Machine-learning estimates, not calculations

Compound	Theory	Remark	Work of separation [J/m²]
Mg(0001) on a NdScO3(001) substrate	ML-estimated r2SCAN+rVV10	this method failed a lab check: work of separation	1.1
HfN(100) on an AgInO2(01-12) substrate	ML-estimated r2SCAN+rVV10	this method failed a lab check: work of separation	3.1
TbZn(110) on a LaSn3(110) substrate	ML-estimated r2SCAN+rVV10	-	2
interface between Sr(111) and ZrO2(110) (polar orthorhombic hafnia type)	ML-estimated r2SCAN+rVV10	this method failed a lab check: a work of adhesion's change between two substrates	1.3
LiPd(0001) on a Lu(10-10) substrate	ML-estimated r2SCAN+rVV10	-	3.9
WN(0001) on a Nb3Te(100) substrate	ML-estimated r2SCAN+rVV10	-	4.5
Tm2O3(110) on a cubic HfO2(110) substrate	ML-estimated r2SCAN+rVV10	-	3.1
NiS(02-21) on a TaRu(101) substrate	ML-estimated r2SCAN+rVV10	-	3.3
Li2S(110) on a MgMoN2(10-12) substrate	ML-estimated r2SCAN+rVV10	-	1
Ag3Sn(100) on a ThRh3(111) substrate	ML-estimated r2SCAN+rVV10	-	2.9
hexagonal C(0001) on a ZrSe2(0001) substrate	ML-estimated r2SCAN+rVV10	this method failed a lab check: work of separation	0.3
Pm-3n Mo3Ge(111) on Fm-3m DyH2(111)	ML-estimated r2SCAN+rVV10	-	2.7
TiSb2(112) on a NbAu2(10-10) substrate	ML-estimated r2SCAN+rVV10	-	3.4
CuMnAs(001) on a LaMg3(100) substrate	ML-estimated r2SCAN+rVV10	-	2.6
Ca(100) on an AlB2(0001) substrate	ML-estimated r2SCAN+rVV10	-	2.6
NdOCl(001) on a MgO(100) substrate	ML-estimated r2SCAN+rVV10	-	0.4
YPt2(100) on a PrOBr(001) substrate	ML-estimated r2SCAN+rVV10	this method failed a lab check: work of separation	0.6
I4/mcm Ta2Ni(211) on P63/mmc Ti(10-11)	ML-estimated r2SCAN+rVV10	-	4.6
Ir2Si(100) on a Cu3Al(001) substrate	ML-estimated r2SCAN+rVV10	-	3.9
Bi(01-12) on a PrBr3(11-20) substrate	ML-estimated r2SCAN+rVV10	this method failed a lab check: work of separation	0.2
RbNdSe2(10-11) on a LiF(100) substrate	ML-estimated r2SCAN+rVV10	-	0.2
P63/mmc PdTe(10-10) on I-42d CuGaSe2(101)	ML-estimated r2SCAN+rVV10	this method failed a lab check: work of separation	0.5
Hf(10-10) on a HfMo2(110) substrate	ML-estimated r2SCAN+rVV10	-	4.5
IrGe(101) on a SrMg(110) substrate	ML-estimated r2SCAN+rVV10	-	2.5
interface between CoAl(110) and fluorite-structured SrF2(111)	ML-estimated r2SCAN+rVV10	this method failed a lab check: a work of adhesion's change between two substrates	0.4
I41/amd Mo2N(001) on P-3m1 Ac2O3(0001)	ML-estimated r2SCAN+rVV10	this method failed a lab check: work of separation	1.3
Ga(100) on an Yb(111) substrate	ML-estimated r2SCAN+rVV10	-	2.1
R-3m Ba3Nb2O8(01-15) on P3121 Te(10-10)	ML-estimated r2SCAN+rVV10	-	0.3
Co2FeAl(100) on a MgB4(101) substrate	ML-estimated r2SCAN+rVV10	this method failed a lab check: work of separation	3
A15 W(110) on a Sc3InN(110) substrate	ML-estimated r2SCAN+rVV10	-	3.5
HfMo2(100) on a CoGe2(111) substrate	ML-estimated r2SCAN+rVV10	-	4.2
P6/mmm HfB2(10-11) on Pnma P2O5(100)	ML-estimated r2SCAN+rVV10	this method failed a lab check: work of separation	0.7